Learned estimates of DFT results for possibly hypothetical materials

At the ML-DFT-r2SCAN level, Ga in dilute solid solution in bct indium shows a ΔH$_{sol}$ (elemental solute reference) of 0.41 eV.